At the ML-DFT-r2SCAN level, La3Sc3In2Pt4 (P-3m1) shows a states at Fermi level with spin-orbit coupling of 0.71 per eV per atom.

According to ML-DFT-r2SCAN, Ca3Ni4In4 (Immm, no. 71) has a lowest plasmon of 11.8 eV.

At the ML-DFT-r2SCAN level, NiAu2(SO4)4 (Fdd2) shows an estimated least direct gap with spin-orbit coupling of 1.87 eV.

According to ML-DFT-r2SCAN, ScPd3B2 (Imma, no. 74) has a reflectance (550 nm) of 48.9 %.